Estimates, from a fitted model

Columns: ML-estimated highest phonon frequency [cm⁻¹]; ML-estimated melting point [kelvin]; ML-estimated linear thermal expansion coefficient [10⁻⁶/K]
cubic GaP0.47Sb0.53 (space group F-43m, no. 216) = 350 1135 6.3
Sr2GaCrO5 = 750 2124 11.3
Al5Co6Si = 430 1785 11.2
Li2CuMo2O8 = 930 1172 14.6
hexagonal GaTbO3 (space group P6_3cm, no. 185) = 700 2168 8.8
monoclinic Ca2CuO6H6 (space group P2_1/c, no. 14) = 3500 979 14.7
Ni3Cr2Si3S12 = 550 1258 12.2
Mg2V1.24P0.76O7 = 1100 1426 7.8
BiPSSe2 = 500 816 14.9
Ce3N4 = 640 2009 10.2
LaC6 = 1600 2330 7.5
Cu0.94La0.06WO4 = 930 1517 8.8
Co4Sb2O11 = 770 1660 7.5
K0.2Cs0.8Cl = 140 888 45.1
AgBr4NaZn = 220 582 26.1
Ga2Zr2Ca = 220 1538 12.2